Estimated by a model fitted to DFT

carborundum (space group F-43m, cubic), C-vacancy-assisted migration of C-site Re, 3C, -1 charge state by estimated DFT-HSE06 -> migration barrier 4.58 eV